At the ML-r2SCAN+rVV10 level, a-(ZrO2)0.81(PbO)0.19 (remark: a learned potential made the glass) shows a per-atom formation energy of -3.3 eV atom⁻¹.
At the ML-r²SCAN level, amorphous Fe47Ga35C10Co8 (remark: a learned potential made the glass) shows a per-atom formation energy of 0.1 eV atom⁻¹.